Estimates, from a fitted model

# ML-estimated band-gap energy [eV]; ML-estimated θ_D [kelvins]; ML-estimated T_m [kelvins]; ML-estimated thermal conductivity [W/(m K)]; ML-estimated bulk modulus [GPa]
Cu0.68Ag0.3In0.96Ga0.04Te2: 0.94 180 1000 1.64 40
Ba2ErF7: 9.83 300 1400 2.09 65
Ge4HgBr6: 2.47 140 510 0.58 17
MgFe4NiO7.6S0.4: 1.79 480 1600 3.66 150
AgAl0.9Ga0.1Te2: 2.10 180 1100 0.99 44
BiTe0.9Se0.1Br: 0.62 130 760 0.59 23
K6Cu(TeO5)2: 2.46 330 1200 1.93 51
Ca2AlSbO6: 4.74 660 2200 4.27 180
Sr3Tm4O9: 5.57 390 2400 2.18 120
Dy0.96Lu0.04FeO3: 2.07 480 2000 4.46 190
CsGaSe1.98S0.02: 2.80 140 1100 0.89 19
GdEr3S6: 2.09 280 1900 1.46 80
HfSiTe4: 0.79 180 1300 1.08 28
YBi2FO4: 2.69 320 1500 1.66 90
H16PtC6O6N10: 3.22 280 420 2.01 14
MgAg2HfS4: 2.21 210 1300 0.68 61
SrPdP2O8: 2.10 410 1300 2.96 65
KSbS1.88Se0.12O8: 4.06 280 800 1.60 26
CsLa2Ag3Se5: 1.90 190 1300 0.52 40
Nd0.2Sm1.8Zr2O7: 4.81 510 2400 1.74 170
Zn0.96Ru0.04O: 3.09 420 2000 18.1 140
SrTi0.95Sn0.05O3: 3.22 510 2200 7.9 170
Cd4SnSe6: 1.49 180 1200 1.31 35
CeSSe: 1.33 280 1700 1.58 74
Sr2Cr4Se13: 0.75 210 1200 1.53 39
rubidium magnesium triiodide: 4.56 130 740 0.52 15
Ga5Ag3Se6S3: 2.16 220 1100 0.65 50
RbTl3CuCdS7: 1.54 180 870 0.50 28
Bi6Mg0.97Co0.03O16W2: 3.10 280 1300 1.10 76
Tl2Sn(PS3)2: 2.30 170 820 0.61 21
Rb2Cd0.6Cu0.4Br2Cl2: 2.32 150 720 0.59 17
ZnInGaO2S2: 3.02 340 1500 4.37 80